Surrogate-model predictions for possibly hypothetical materials

Calculations on the GeO5SrTi(001) surface [C2/c] (from the bulk band edges) with ML-r²SCAN yield a valence band maximum below the vacuum level of 6.74 eV.